Estimated by a model fitted to DFT

Formula; Theory; Remark; Work of interfacial separation [J m⁻²]
Pm-3m LiTl(100) on P63/mmc C(0001); ML-predicted r2SCAN+rVV10; -; 0.75
hexagonal Pt₂Si₃ (0001) on a hexagonal AlN (10-10) substrate; ML-predicted r2SCAN+rVV10; this method failed a lab check: work of separation; 2.21
tetragonal MnIr (101) on a L12 ScRh₃ (100) substrate; ML-predicted r2SCAN+rVV10; -; 4.62
tetragonal V₃B₂ (110) on a cubic TiCoSb (110) substrate; ML-predicted r2SCAN+rVV10; this method failed a lab check: work of separation; 4.29
cubic HfRu (110) on an α-Th (100) substrate; ML-predicted r2SCAN+rVV10; -; 3.16
hexagonal Ru₂B₃ (10-10) on a rhombohedral GeTe (11-20) substrate; ML-predicted r2SCAN+rVV10; this method failed a lab check: work of separation; 1.71
orthorhombic Pd₃S (001) on a hexagonal TaB₂ (10-11) substrate; ML-predicted r2SCAN+rVV10; -; 2.7
tetragonal Ta₄N₅ (001) on a hexagonal Zn (0001) substrate; ML-predicted r2SCAN+rVV10; -; 1.31
hexagonal Al₅C₃N (0001) on a hexagonal PbI₂ (0001) substrate; ML-predicted r2SCAN+rVV10; -; 0.25
orthorhombic NiGe (101) on a monoclinic Zn₂V₂O₇ (110) substrate; ML-predicted r2SCAN+rVV10; this method failed a lab check: work of separation; 1.23
tetragonal Ta₂Ni (110) on a rhombohedral PdCoO₂ (01-12) substrate; ML-predicted r2SCAN+rVV10; -; 4.16
tetragonal Sn (110) on a tetragonal MgF₂ (110) substrate; ML-predicted r2SCAN+rVV10; this method failed a lab check: work of separation; 0.38
hexagonal Cr₂AlC (0001) on a body-centered tetragonal In (110) substrate; ML-predicted r2SCAN+rVV10; -; 3.02
tetragonal Pt₃Ge (211) on a cubic TbHg (110) substrate; ML-predicted r2SCAN+rVV10; -; 3.32
NaCl-type ErAs (100) on a tetragonal Ni₃P (110) substrate; ML-predicted r2SCAN+rVV10; -; 1.98
cubic ScSb (100) on a cubic HoTe (100) substrate; ML-predicted r2SCAN+rVV10; -; 1.39